Estimated by a model fitted to DFT

Task: estimate the estimated r2SCAN+rVV10 result for R-3c LaAlO3(10-14) on R-3m Sr3P2O8(01-12).
Answer: work of separation (WoS) 1.2 J m⁻²